About these data: all values are estimated by a machine-learned model of the named method and are neither calculated nor measured. Some random noise has been added.

Estimated film-substrate work of separation (including relaxation, with the impurity remaining on the surface where it is more stable) for the Pt(111)-on-LaInO3(001) (orthorhombic perovskite structure) interface carrying 12.3 O atoms per square nanometre (remark: this method failed a lab check: a work of adhesion's change between two substrates) (estimated r2SCAN+rVV10): about 1.2 J/m2.
Our estimated r2SCAN+rVV10 estimate of the relaxed work of separation (cost per unit area of detaching the film, with the impurity on the more favourable face) for the interface between Ba(110) and Y-ended YB2(11-21) (aluminium diboride structure) containing S at 2.5 atoms per nm² (remark: this method has passed no lab check, and failed one on pairs that react) is 1.1 J/m2.
The binding energy (energy released when two neutral defects form a neutral pair) for substitutional Al on the Ge site as a nearest neighbour of a single B atom replacing Si in SiGe, ordered as zinc blende (the real alloy is random), according to estimated HSE06, is 0.2 eV.
Checked the estimated r2SCAN interfacial segregation energy (energy at the preferred interface site, taking the semiconductor interior as zero) for substitutional Al at the interface of HfGe on Si(111) (remark: an idealized interface) and got -1.2 eV.
Property: impurity-modified work of separation; system: Pt(001) on Pd-ended delafossite-type PdCoO2(0001) with 4.9 B atoms per square nanometre trapped beneath the film (remark: not checked against measurements); estimated r2SCAN value: 3.67 J/m².
According to estimated r2SCAN+rVV10, the film-substrate work of separation (including relaxation, with the impurity remaining on the surface where it is more stable) for Pd(111)/La2O3(0001) (A-type sesquioxide structure) with H at 1/4 monolayer coverage between film and substrate (remark: this method failed a lab check: a work of adhesion's change between two substrates) equals 1.28 J/m2.
Going by estimated r2SCAN, the bulk-to-interface segregation energy for an extra Nb atom between lattice sites at the Ge(110) face beneath a layer of AuCu (relaxed from COD 9004223) (remark: an idealized interface) should be -2.5 eV.
Turning to Cu(111) deposited over 5.1e14 S atoms per square centimetre on trigonal boria-type B2O3(01-11) (remark: this method failed a lab check: a work of adhesion's change between two substrates), the estimated r2SCAN+rVV10 relaxed work of separation (cost per unit area of detaching the film, with the impurity on the more favourable face) amounts to 0.3 J/m2.
The bulk-to-interface transfer energy (dopant energy at the best interface site minus that in the semiconductor) that estimated r2SCAN assigns to the Ca (fcc)/Si(111) heterointerface hosting the Ag interstitial (remark: an idealized interface) is -2.9 eV.
Going by estimated r2SCAN, the interfacial work of separation (both surfaces relaxed, impurity retained by the one that binds it more strongly) for the Ag(111)-on-W-ended WC(0001) (tungsten carbide structure) interface carrying Cl at a dose of 1.4e15 cm^-2 (remark: not checked against measurements) should be about 1.25 J/m².
The value we adopt for the estimated HSE06 neutral-interstitial binding energy of the Cu_i defect added to a vacant site bordered by three Sb in substitutional positions in silicon is 3.0 eV.
The estimated HSE06 number for the defect-pair binding energy (all species neutral, positive for attraction) of a single Al vacancy and Li at an interstitial site side by side in AlAs (F-43m) is about 3.2 eV.
For Br at a site normally held by Si and F occupying one Si site side by side in SiGe, ordered as zinc blende (the real alloy is random), we find the estimated HSE06 binding energy (separated minus paired, all defects neutral) to be 2.0 eV.
For the Ru interstitial trapped by a cluster of three Sn substituted next to a vacancy in silicon (remark: all defects neutral), estimated HSE06 gives the interstitial-to-cluster binding energy as 2.5 eV.
Checked the estimated HSE06 pairwise binding energy for the B_Si substitutional defect and Nb occupying one Si site in adjacent positions in the SiGe, ordered as zinc blende (the real alloy is random) lattice (remark: all defects neutral) and got 1.33 eV.
According to estimated HSE06, the defect binding energy (pair and separate parts all uncharged, positive means bound) for a complex of one Ca atom in place of a host Zn atom and the Cd-on-Zn substitution at nearest-neighbour separation in ZnS equals about 0.8 eV.
The best-site segregation energy obtained with estimated r2SCAN for an extra O atom between lattice sites at the interface that Si(001) forms with Ca5Ge3 (relaxed from COD 1525750) (remark: an idealized interface) is -2.41 eV.
Q: What is the estimated HSE06 neutral binding energy (referenced to the two isolated neutral defects, positive if pairing is favoured) for an interstitial Ta atom and Zr substituting for Sc side by side in bixbyite Sc2O3? A: -0.19 eV.
